Task: estimate the ML-r²SCAN+rVV10 with HSE06 band edges result for O on Sb's site in Ca6Sb2AsP [P21/c] (in the growth that favours it most) (remark: further charges may be stable).
Answer: E_form at the VBM (q = -1) 4.1 eV

Q: What does ML-r²SCAN with HSE06 band edges give for a substitutional nitrogen impurity at the sulfur site (N_S) in Na1 S2 Sb1 [C2/c] (under the most favorable growth conditions for the defect) (remark: further charges may be stable)?
A: The E_form at the VBM (q = -1) is 3.1 eV.

Q: What does ML-r²SCAN with HSE06 band edges give for a substitutional silicon impurity at the gallium site (Si_Ga) in Ga2 S3 [Cc] (under the most favorable growth conditions for the defect) (remark: further charges may be stable)?
A: The E_form at the VBM (q = -1) is 3.9 eV.

Q: What does ML-r²SCAN with HSE06 band edges give for a gold vacancy (V_Au) in Au1 S2 Sc1 [Cc] (under the most favorable growth conditions for the defect) (remark: further charges may be stable)?
A: The E_form at the VBM (q = -1) is 0.9 eV.

Task: estimate the ML-r²SCAN with HSE06 band edges result for Er on Lu's site in LuTaO4 [I41/a] (in the growth that favours it most) (remark: further charges may be stable).
Answer: E_form at the VBM (q = -1) 5.9 eV

Q: What does ML-r²SCAN with HSE06 band edges give for As on O's site in SrZnO2 [Pna21] (in the growth that favours it most) (remark: further charges may be stable)?
A: The E_form at the VBM (q = -1) is 4.9 eV.

Q: What does ML-r²SCAN with HSE06 band edges give for Cl on O's site in Ca4LaO(BO3)3 [Cm] (in the growth that favours it most) (remark: further charges may be stable)?
A: The E_form at the VBM (q = -1) is 8.1 eV.

Q: What does ML-r²SCAN+rVV10 with HSE06 band edges give for Ca on Mg's site in MgZnTe2 [P3m1] (in the growth that favours it most) (remark: further charges may be stable)?
A: The E_form at the VBM (q = -1) is 3.7 eV.

Task: estimate the ML-r²SCAN with HSE06 band edges result for Mg on Al's site in SrAl4O7 [C2/c] (in the growth that favours it most) (remark: further charges may be stable).
Answer: E_form at the VBM (q = -1) 3.5 eV

Task: estimate the ML-r²SCAN+rVV10 with HSE06 band edges result for a substitutional silicon impurity at the arsenic site (Si_As) in As1 In1 Te1 Zn1 [R3m] (under the most favorable growth conditions for the defect) (remark: further charges may be stable).
Answer: E_form at the VBM (q = -1) 1.5 eV

Q: What does ML-r²SCAN with HSE06 band edges give for a lithium vacancy (V_Li) in Ag1 Hg1 Li1 Se4 Si1 [I-4] (under the most favorable growth conditions for the defect) (remark: further charges may be stable)?
A: The E_form at the VBM (q = -1) is 1.1 eV.

Task: estimate the ML-r²SCAN with HSE06 band edges result for Sn on In's site in AgBi2InS5 [Cmc21] (in the growth that favours it most) (remark: further charges may be stable).
Answer: E_form at the VBM (q = -1) 1.5 eV

Task: estimate the ML-r²SCAN+rVV10 with HSE06 band edges result for N on Te's site in BaYAgTe3 [Cmcm] (in the growth that favours it most) (remark: further charges may be stable).
Answer: E_form at the VBM (q = -1) 3.0 eV

Task: estimate the ML-r²SCAN with HSE06 band edges result for a substitutional nitrogen impurity at the oxygen site (N_O) in La2 Mo1 O12 Sb2 W1 [P21] (under the most favorable growth conditions for the defect) (remark: further charges may be stable).
Answer: E_form at the VBM (q = -1) 4.5 eV

Task: estimate the ML-r²SCAN+rVV10 with HSE06 band edges result for a selenium vacancy (V_Se) in Ag1 Al1 Cd1 Se2 Te1 [I-4] (under the most favorable growth conditions for the defect) (remark: further charges may be stable).
Answer: E_form at the VBM (q = -1) 3.4 eV

Q: What does ML-r²SCAN with HSE06 band edges give for a substitutional yttrium impurity at the silver site (Y_Ag) in Ag4 Br13 Cr3 [P4bm] (under the most favorable growth conditions for the defect) (remark: further charges may be stable)?
A: The E_form at the VBM (q = -1) is 4.4 eV.

Q: What does ML-r²SCAN with HSE06 band edges give for a substitutional promethium impurity at the barium site (Pm_Ba) in Ba1 Ge1 S6 Te1 [P312] (under the most favorable growth conditions for the defect) (remark: further charges may be stable)?
A: The E_form at the VBM (q = -1) is 2.7 eV.

Q: What does ML-r²SCAN+rVV10 with HSE06 band edges give for Br on Te's site in InSiTe3 [P-31m] (in the growth that favours it most) (remark: further charges may be stable)?
A: The E_form at the VBM (q = -1) is 2.1 eV.

Q: What does ML-r²SCAN with HSE06 band edges give for a substitutional carbon impurity at the oxygen site (C_O) in Bi2 Ge1 O5 [Cmc21] (under the most favorable growth conditions for the defect) (remark: further charges may be stable)?
A: The E_form at the VBM (q = -1) is 7.5 eV.

Q: What does ML-r²SCAN with HSE06 band edges give for a manganese interstitial (Mn_i) in Mn1 Se3 Sr1 Zn1 [Cmcm] (under the most favorable growth conditions for the defect) (remark: further charges may be stable)?
A: The E_form at the VBM (q = -1) is 4.7 eV.

Task: estimate the ML-r²SCAN with HSE06 band edges result for an interstitial hydrogen atom (H_i) in ordered GaAs0.875P0.125 [F-43m] (under the most favorable growth conditions for the defect) (remark: further charges may be stable).
Answer: E_form at the VBM (q = -1) 3.1 eV

Q: What does ML-r²SCAN+rVV10 with HSE06 band edges give for a substitutional lithium impurity at the cadmium site (Li_Cd) in ordered Mg0.125Cd0.875Te [F-43m] (under the most favorable growth conditions for the defect) (remark: further charges may be stable)?
A: The E_form at the VBM (q = -1) is 1.1 eV.

Task: estimate the ML-r²SCAN with HSE06 band edges result for a silver interstitial (Ag_i) in Ag1 Al1 Se2 [I-42d] (under the most favorable growth conditions for the defect) (remark: further charges may be stable).
Answer: E_form at the VBM (q = -1) 4.8 eV

Task: estimate the ML-r²SCAN+rVV10 with HSE06 band edges result for a substitutional oxygen impurity at the tellurium site (O_Te) in Bi2 Se2 Te1 [R3m] (under the most favorable growth conditions for the defect) (remark: further charges may be stable).
Answer: E_form at the VBM (q = -1) 2.3 eV

Q: What does ML-r²SCAN+rVV10 with HSE06 band edges give for N on Te's site in Ga4GeSb2Te [I-42m] (in the growth that favours it most) (remark: further charges may be stable)?
A: The E_form at the VBM (q = -1) is 2.6 eV.

Q: What does ML-r²SCAN+rVV10 with HSE06 band edges give for an interstitial hydrogen atom (H_i) in Ag2 Hg1 S2 Se2 Si1 [Cc] (under the most favorable growth conditions for the defect) (remark: further charges may be stable)?
A: The E_form at the VBM (q = -1) is 2.8 eV.

Task: estimate the ML-r²SCAN with HSE06 band edges result for a substitutional aluminum impurity at the magnesium site (Al_Mg) in Cd1 Mg1 S4 Zn2 [I-42m] (under the most favorable growth conditions for the defect) (remark: further charges may be stable).
Answer: E_form at the VBM (q = -1) 4.9 eV

Q: What does ML-r²SCAN with HSE06 band edges give for radium on the bismuth site (Ra_Bi) in Bi1 O6 Ra2 Sb1 [C2/m] (under the most favorable growth conditions for the defect) (remark: further charges may be stable)?
A: The E_form at the VBM (q = -1) is 1.7 eV.

Q: What does ML-r²SCAN with HSE06 band edges give for a substitutional lanthanum impurity at the oxygen site (La_O) in Ir4 Na1 O18 Sr5 [P1] (under the most favorable growth conditions for the defect) (remark: further charges may be stable)?
A: The E_form at the VBM (q = -1) is 6.0 eV.

Task: estimate the ML-r²SCAN with HSE06 band edges result for a substitutional aluminum impurity at the tin site (Al_Sn) in P4 Si1 Sn1 Zn2 [I-4] (under the most favorable growth conditions for the defect) (remark: further charges may be stable).
Answer: E_form at the VBM (q = -1) 0.9 eV

Q: What does ML-r²SCAN+rVV10 with HSE06 band edges give for a substitutional magnesium impurity at the lanthanum site (Mg_La) in La2 Se4 Zn1 [P21/m] (under the most favorable growth conditions for the defect) (remark: further charges may be stable)?
A: The E_form at the VBM (q = -1) is 1.6 eV.

Q: What does ML-r²SCAN+rVV10 with HSE06 band edges give for Zn vacancy in CuZnAlTe3 [Cm] (in the growth that favours it most) (remark: further charges may be stable)?
A: The E_form at the VBM (q = -1) is 1.2 eV.